compound; symmetry; case; method; remark; result
NiSe₂O₄; Pmmn, No. 59; temp. 300 K; ML-r²SCAN+U; -; κ_L 4.7 W/m·K
Be₂Sn₃O₈; P6₃mc, No. 186; (112̄0) face, from the bulk band edges; ML-r2SCAN meta-GGA; -; electron affinity χ 4.44 eV
Na₂ThBr₆; P3̄1m, No. 162; -; ML-r²SCAN+rVV10 shifted to the HSE06 gap; -; predicted absorption threshold measured from the band-gap energy 0.137 eV
CoMn₂Al₇; P4/mnc, No. 128; -; ML-r2SCAN meta-GGA; -; Poisson's ratio σ 0.193
Ba6In2SiPd; P4/mmm; -; ML-r2SCAN meta-GGA; -; ε′(633 nm) -0.9
Ca₂Ni₁₆Al; R3m, No. 160; -; ML-r2SCAN meta-GGA; -; DOS(E_F) 1.00 per eV per atom
Sn₂S; I4/mmm, No. 139; -; ML-r²SCAN+rVV10; -; intensity reflection coefficient at 633 nm 58.3 %
La2Y2MoWO12; I41/acd; -; ML-r2SCAN meta-GGA; -; dimensionless Fröhlich hole–phonon coupling constant 6.5
Ti3Os; Immm; -; ML-r2SCAN meta-GGA; probably metallic, and in good metals electrons carry most of the heat; κ_min 1.06 W/m·K
Ca₂SrF₆; Immm, No. 71; -; ML-r²SCAN+SOC; -; spin splitting Δ_CB 0.0 meV
BeCd3Cu2Sb6; P4/mmm; -; ML-r2SCAN meta-GGA; -; magnon energy bandwidth 275 meV
Ir₁₆HfSc₁₂; R3m, No. 160; -; ML-r2SCAN meta-GGA; -; ħω_p (max) 3.23 eV
Ca₆SeO₈; P4/ncc, No. 130; (100) face, from the bulk band edges; ML-r²SCAN+U; -; electron affinity χ 1.34 eV
Mg₃Cd₂Hg₄S₉; P1̄, No. 2; -; ML-r²SCAN and r²SCAN+rVV10; -; optical birefringence 0.064
Ti₃Si₃Ni₄Sn₃; Cmcm, No. 63; -; ML-r2SCAN meta-GGA; -; imaginary part of the interband dielectric function at 0.75 eV 39.1
EuF₂ (europium difluoride); P2₁/c, No. 14; -; ML-r2SCAN meta-GGA; -; min(E_non-FM) − E_FM 5 meV per magnetic atom
P₁₅In₄Pd; P4/mmm, No. 123; -; ML-r2SCAN meta-GGA; -; solar absorptance at zero transmittance 55.9 %
UAsP; P4/nmm, No. 129; -; ML-r2SCAN meta-GGA; -; B/G 1.48
Li2Cr2O7; C2/c; -; ML-r²SCAN+rVV10 shifted to the HSE06 gap; -; refractive index n_c at 589 nm 2.12
Zr₂Sc₂VSi₁₈W; P4/mmm, No. 123; -; ML-r2SCAN meta-GGA; -; worst-axis resistivity scaling figure of merit ρ_0 × λ 46.9 ×10⁻¹⁶ Ω m²
Na₉V₂InTeO₉; P1, No. 1; -; ML-r²SCAN shifted to the HSE06 gap; -; zero-frequency electronic birefringence Δn(0) 0.087
CoSb2S2O4F12; P-1; -; ML-r²SCAN+U+rVV10; -; v_l 2.76 km/s
MgIrIn; P42/mnm; -; ML-r2SCAN meta-GGA; -; intensity reflection coefficient at 633 nm 50.5 %
(H₃O)PF₆; P1̄, No. 2; -; ML-r²SCAN+SOC; -; spin splitting Δ_CB 0.0 meV